AgMg (110)/CaZrO3 (001) by ML-r2SCAN+rVV10 (remark: this method failed a lab check) → work of separation 1.15 J m⁻²
CuZn (110)/Ti-terminated Ti2AlN (0001) by ML-r2SCAN+rVV10 (remark: this method failed a lab check) → work of separation 4.19 J m⁻²
Pd (111)/MgO (001) by ML-r2SCAN+rVV10 (remark: this method failed a lab check) → work of separation 1.03 J m⁻²
W (110)/BAs (110) by ML-r2SCAN+rVV10 (remark: this method failed a lab check) → work of separation 3.28 J m⁻²
In (101)/MgTiO3 (0001) by ML-r2SCAN+rVV10 (remark: this method failed a lab check) → work of separation 0.66 J m⁻²
Ru (0001)/Ta-terminated Ta2N (10−11) by ML-r2SCAN+rVV10 (remark: this method failed a lab check) → work of separation 5.32 J m⁻²
Cd (0001)/HfGeO4 (001) by ML-r2SCAN+rVV10 (remark: this method failed a lab check) → work of separation 0.45 J m⁻²
Sn(100) on B-ended MgB2(0001) (aluminium diboride structure) by ML-r2SCAN+rVV10 (remark: this method failed a lab check) → work of separation 2.17 J m⁻²
W (110)/C49-structured TiSi2 (010) by ML-r2SCAN+rVV10 (remark: this method failed a lab check) → work of separation 4.47 J m⁻²
Pt3Sn(111) on Mo2C(101) (ζ-Fe2N structure) by ML-r2SCAN+rVV10 (remark: this method failed a lab check) → work of separation 3.57 J m⁻²
In (101)/Ta-terminated Ta2B (001) by ML-r2SCAN+rVV10 (remark: this method failed a lab check) → work of separation 2.97 J m⁻²
Fe (110)/Sr-terminated SrZrO3 (101) by ML-r2SCAN+rVV10 (remark: this method failed a lab check) → work of separation 1.33 J m⁻²
Re(0001) on CoSi2(110) (fluorite structure) by ML-r2SCAN+rVV10 (remark: this method failed a lab check) → work of separation 4.66 J m⁻²
RuAl(110) on Al-ended Ti3AlC2(0001) (312 MAX structure) by ML-r2SCAN+rVV10 (remark: this method failed a lab check) → work of separation 3.97 J m⁻²
Na(110) on Sr-ended SrZrO3(101) (orthorhombic perovskite structure) by ML-r2SCAN+rVV10 (remark: this method failed a lab check) → work of separation 0.54 J m⁻²
Ti (0001)/TaSi2 (10−11) by ML-r2SCAN+rVV10 (remark: this method failed a lab check) → work of separation 4.41 J m⁻²
Al (001)/Mo-terminated Mo2B (001) by ML-r2SCAN+rVV10 (remark: this method failed a lab check) → work of separation 4.18 J m⁻²
Al (111)/B-terminated NbB2 (0001) by ML-r2SCAN+rVV10 (remark: this method failed a lab check) → work of separation 2.72 J m⁻²
Cu (111)/MgB-terminated MgB2 (10−14) by ML-r2SCAN+rVV10 (remark: this method failed a lab check) → work of separation 2.57 J m⁻²
Fe (110)/YF3 (010) by ML-r2SCAN+rVV10 (remark: this method failed a lab check) → work of separation 0.56 J m⁻²
Sc (0001)/MoB2 (10−14) by ML-r2SCAN+rVV10 (remark: this method failed a lab check) → work of separation 4.36 J m⁻²
Ta (110)/Mo2C (110) by ML-r2SCAN+rVV10 (remark: this method failed a lab check) → work of separation 4.90 J m⁻²
CuZn (110)/TiC (001) by ML-r2SCAN+rVV10 (remark: this method failed a lab check) → work of separation 2.17 J m⁻²
Ir (001)/YB2 (10−11) by ML-r2SCAN+rVV10 (remark: this method failed a lab check) → work of separation 4.61 J m⁻²
Pd (111)/C49-structured TiSi2 (001) by ML-r2SCAN+rVV10 (remark: this method failed a lab check) → work of separation 4.55 J m⁻²
Pt3Sn (111)/corundum-structured Ga2O3 (01−12) by ML-r2SCAN+rVV10 (remark: this method failed a lab check) → work of separation 1.50 J m⁻²
Tl (0001)/HfSiO4 (100) by ML-r2SCAN+rVV10 (remark: this method failed a lab check) → work of separation 0.47 J m⁻²
Ru (0001)/CoSi2 (111) by ML-r2SCAN+rVV10 (remark: this method failed a lab check) → work of separation 4.46 J m⁻²
Re (0001)/NaTaO3 (001) by ML-r2SCAN+rVV10 (remark: this method failed a lab check) → work of separation 1.41 J m⁻²
Ta (110)/Mg-terminated KMgF3 (001) by ML-r2SCAN+rVV10 (remark: this method failed a lab check) → work of separation 0.62 J m⁻²
Ir(001) on NiGe(011) (MnP structure) by ML-r2SCAN+rVV10 (remark: this method failed a lab check) → work of separation 3.81 J m⁻²
Au (111)/AlPO4 (10−12) by ML-r2SCAN+rVV10 (remark: this method failed a lab check) → work of separation 0.39 J m⁻²